Surrogate-model predictions

ML-estimated r2SCAN run on Si [Fd-3m], Ti migration by the interstitial mechanism, diamond-cubic, charge +2 finished: migration energy = 1.52 eV
estimated r2SCAN run on ZrO2 [P42/nmc], Ru(i) with charge +3, tetragonal finished: energy barrier for diffusion (excluding formation) = 2.71 eV
ML-estimated HSE06 run on zinc-blende GaAs, complex of one Ni atom in an interstitial position and one Nb atom in place of a host Ga atom at nearest-neighbour separation finished: pair binding energy at total charge 0 = 0.29 eV
estimated HSE06 run on polar orthorhombic HfO2 [Pca21], N on O's site next to interstitial N (remark: shallow levels aren't counted) finished: CBM-referenced depth of ε(+4/+2) = 4.68 eV
ML-HSE06 run on β-Ga2O3 [C2/m], zinc substituting for gallium beside niobium on the gallium site (remark: shallow levels aren't counted) finished: transition level below conduction band (+2/+1) = 3.92 eV
estimated HSE06 run on zinc-blende InP, vacancy of P next to interstitial Cl finished: energy released by the reaction v_P(+1) + Cl_i(-1) → v_P–Cl_i(0) = 1.64 eV
ML-HSE06 run on wurtzite AlN [P63mc], N interstitial next to a single Li interstitial finished: fixed-charge binding energy (q = -2) = 2.64 eV
ML-estimated HSE06 run on 4H-SiC [P63mc], Nb on the Si site next to a missing Si atom finished: binding energy of the complex formed via Nb_Si(0) + v_Si(-2) → Nb_Si–v_Si(-2) = 1.66 eV
ML-predicted HSE06 run on θ-Al2O3, Mg-on-Al substitution with Br occupying one O site as its nearest neighbour (remark: shallow levels aren't counted) finished: transition level above valence band (+1/0) = 0.94 eV
ML-HSE06 run on α-quartz SiO2, phosphorus in place of one oxygen atom next to the silicon vacancy (remark: shallow levels aren't counted) finished: +1/0 level, VBM-referenced = 3.57 eV
ML-estimated HSE06 run on Hf0.5Zr0.5O2 in hafnia's polar orthorhombic form, with Hf and Zr in alternate (001) planes, vacancy of Zr next to interstitial Be finished: charge-conserving binding energy for v_Zr(-4) + Be_i(0) → v_Zr–Be_i(-4) = 1.48 eV
surrogate HSE06 run on bixbyite In2O3, Be_In-Cu_In pair finished: binding energy (positive if they attract) (Be_In(+1) + Cu_In(0) → Be_In–Cu_In(+1)) = 0.93 eV
surrogate r2SCAN run on TiO2 [I41/amd], Fe migration by the interstitial mechanism, anatase, charge 0 finished: migration barrier = 0.86 eV
surrogate r2SCAN run on Y3Al5O12 [Ia-3d], Mo migration by the interstitial mechanism, garnet, charge +3 finished: migration barrier = 1.39 eV
ML-predicted HSE06 run on hexagonal La2O3 [P-3m1], phosphorus atom occupying an oxygen site next to rhenium on the lanthanum site (remark: shallow levels aren't counted) finished: transition level above valence band (-2/-3) = 4.79 eV
estimated r2SCAN run on ZnS [F-43m], migration of interstitial zirconium, zinc-blende, charge +3 finished: migration barrier = 1.45 eV
estimated r2SCAN run on TaC [Fm-3m], vacancy-mediated Cl diffusion, rock-salt, on C's site, paired with a vacancy of C finished: activation energy for migration = 4.31 eV
ML-HSE06 run on sinoite (Si2N2O), nearest-neighbour pair of an interstitial Li atom and an extra Li atom between lattice sites finished: stabilization energy of the pair in Li_i(-1) + Li_i(-1) → Li_i–Li_i(-2) = -0.19 eV
estimated r2SCAN meta-GGA run on GaSb [F-43m], vanadium migration by the interstitial mechanism, zinc-blende, charge +2 finished: migration barrier = 1.23 eV
ML-HSE06 run on bulk 2H-WS2, K_W-Si_W pair (remark: shallow levels aren't counted) finished: +1/0 level below the conduction band minimum = 1.48 eV
ML-estimated r2SCAN run on diamond, I on interstitial sites [0] finished: migration enthalpy = 5.42 eV
estimated HSE06 run on h-BN [P63/mmc], C on B's site next to Sr on B's site finished: charge-conserving binding energy for C_B(+1) + Sr_B(+1) → C_B–Sr_B(+2) = 0.41 eV
ML-estimated r2SCAN run on Si3N4, diffusing Ga interstitials in the 0 charge state, β-phase finished: kinetic barrier to long-range diffusion = 0.25 eV
ML-predicted HSE06 run on bulk 2H-MoS2, nearest-neighbour configuration of O substituting for S and substitutional La on the Mo site finished: E_B (neutral) = 0.88 eV
ML-estimated HSE06 run on 2H-WSe2, Sn on W's site next to Ta on W's site finished: binding energy (positive if they attract) (between neutral defects) = 0.05 eV
ML-estimated r2SCAN run on BeO, Sb(i)(-1), wurtzite finished: migration barrier = 1.59 eV
ML-predicted HSE06 run on wurtzite GaN, Mo on Ga's site next to Zn on Ga's site (remark: shallow levels aren't counted) finished: position of the 0/-1 level above the VBM = 2.98 eV
surrogate HSE06 run on alpha-Ge, Si on Ge's site next to interstitial C (remark: shallow levels aren't counted) finished: transition level below conduction band (+1/0) = 0.71 eV
surrogate HSE06 run on Cu2O [Pn-3m], P migration by the interstitial mechanism, cuprite, charge -1 finished: migration enthalpy = 0.79 eV
ML-estimated HSE06 run on InGaZnO4 [P2/m], empty In lattice site as a nearest neighbour of Si at a site normally held by In, an ordered alloy finished: complex binding energy with E_F at the conduction band's bottom = 1.53 eV
estimated HSE06 run on Y2O3 [Ia-3], P atom at an interstitial site carrying total charge +5, bixbyite finished: hopping barrier for long-range diffusion = 2.71 eV